crystal, functional, remark, predicted Eg (without band tails) [eV]
amorphous Si5Sb5Te90 (at.%), ML-DFT-HSE06, a learned potential made the glass, 1.16